Estimates from a network trained on simulations for real and hypothetical materials (not first-principles results)

rhombohedral InScSe<sub>2</sub> (R-3m) was studied in ML-DFT-r2SCAN (remark: without LO-TO splitting), where its highest zone-center phonon frequency equals 265 cm-1. Within ML-r2SCAN+rVV10, bilayer BaPdF<sub>4</sub> (remark: this method failed a lab check) is found to have a work of separation of 0.35 J/m². Within ML-DFT-r2SCAN, IrWH9 (P63/mmc) is found to have a mean electron effective mass of 0.8 m_e. Within ML-DFT-r2SCAN, tetragonal Cu<sub>13</sub>Ga<sub>16</sub>Pd<sub>3</sub>Y<sub>7</sub> (P-4m2) is found to have a plasma frequency of 4.9 eV. amorphous As<sub>19</sub>Te<sub>59</sub>Se<sub>22</sub> was studied in ML-r2SCAN+D3 (remark: a learned potential made the glass), where its formation energy equals 0.1 eV/atom. ScAlN<sub>2</sub> (010) (Pmc2<sub>1</sub>) [wurtzite (10-10)] covered by W (110) (Im-3m) was studied in ML-r2SCAN+rVV10 (remark: this method failed a lab check), where its work of separation equals 2.8 J/m². Within ML-DFT-r2SCAN, orthorhombic Ag<sub>3</sub>F<sub>8</sub>Pd (C222) is found to have a shear modulus of 9 GPa. Within ML-r2SCAN+rVV10, monoclinic Cu<sub>3</sub>K<sub>3</sub>Nb<sub>2</sub>S<sub>8</sub> (C2/c) is found to have a mean electron effective mass of 4 m_e.